Surrogate-model predictions

Q: What does ML-HSE06 give for the Sc_Hf substitutional defect immediately neighbouring one Si atom in place of a host Hf atom in monoclinic HfO2 [P21/c] (remark: shallow levels aren't counted)?
A: The +1/0 level, VBM-referenced is 0.5 eV.

Task: estimate the ML-predicted r2SCAN result for Zr_i in charge state +2 in SiC [P63mc] (4H).
Answer: migration energy 2.25 eV

Task: estimate the ML-estimated HSE06 result for a single Co interstitial with Na at an interstitial site as its nearest neighbour in diamond cubic Si [Fd-3m].
Answer: binding energy (positive if they attract) (Co_i(0) + Na_i(+1) → Co_i–Na_i(+1)) 0.11 eV

Q: What does surrogate HSE06 give for the nearest-neighbour pair of the Na interstitial and a vacancy on the Al sublattice in α-Al2O3?
A: The fixed-charge binding energy (q = -2) is 2.83 eV.